V3Pb/a-Al2O3; ML-r2SCAN (remark: a learned potential made the glass); work of adhesion Wad for rigid separation: 0.59 J/m²
IrRe/a-SiO2; ML-r2SCAN (remark: a learned potential made the glass); work of adhesion Wad for rigid separation: 0.83 J/m²
Cu3Pd/a-ZrO2; ML-r2SCAN (remark: a learned potential made the glass); work of adhesion Wad for rigid separation: 1.17 J/m²
Mg3Hf/a-HfO2; ML-r2SCAN (remark: a learned potential made the glass); work of adhesion Wad for rigid separation: 1.98 J/m²
largely disordered PbTi/a-HfO2; ML-r2SCAN (remark: a learned potential made the glass); work of adhesion Wad for rigid separation: 1.72 J/m²
ZrTa on amorphous ZrO2; ML-r2SCAN (remark: a learned potential made the glass); work of adhesion Wad for rigid separation: 3.98 J/m²
La3Pd/a-Al2O3, with 2 interfacial O atoms per nm²; ML-r2SCAN (remark: a learned potential made the glass); work of adhesion Wad for rigid separation: 3.34 J/m²
crystalline AlZnC2 on amorphous ZrO2; ML-r2SCAN (remark: a learned potential made the glass); work of adhesion Wad for rigid separation: 2.91 J/m²